Learned estimates of DFT results.

When a (10-2)-oriented surface of C2H8NO2P (P21/c) is calculated with ML-r²SCAN+rVV10, the specific surface energy is 0.21 J/m2.
We ran ML-DFT (r2SCAN) on a (310)-oriented surface of GaO (Pbca) and found that its specific surface energy is 1.13 J/m2.
We ran ML-DFT (r2SCAN) on a (210)-oriented surface of ZnPd4Mg4 (I4/mmm) and found that its specific surface energy is 1.27 J/m2.
We ran ML-r²SCAN+rVV10 on a (310)-oriented surface of Sr3Y15MgBi4Se15 (I4/m) and found that its specific surface energy is 0.64 J/m2.
We ran ML-DFT (r2SCAN) on a (10-11)-oriented surface of MnGa2Si2Ir8Rh3 (R-3m) and found that its specific surface energy is 2.34 J/m2.
We ran ML-DFT (r2SCAN) on the (001) surface of Ga5RuO4 (P-1) and found that its specific surface energy is 0.62 J/m2.
We ran ML-DFT (r2SCAN) on a (101)-oriented surface of Zr14Au3CN7 (Pm) and found that its specific surface energy is 1.85 J/m2.
When the (110) surface of H32C27SO4 (C2/c) is calculated with ML-DFT (r2SCAN), the specific surface energy is 0.03 J/m2.
When the (21-34) surface of K4Na2Be3O6 (R3) is calculated with ML-DFT (r2SCAN), the specific surface energy is 0.56 J/m2.
When a (31-1)-oriented surface of Mg5ScS6 (C2/m) is calculated with ML-DFT (r2SCAN), the specific surface energy is 0.58 J/m2.
We ran ML-DFT (r2SCAN) on a (122)-oriented surface of Hf3Zr3Bi4Sb4Pd8 (P-1) and found that its specific surface energy is 1.12 J/m2.
We ran ML-r²SCAN+rVV10 on a (041)-oriented surface of Mg3CdTe4 (Cm) and found that its specific surface energy is 0.44 J/m2.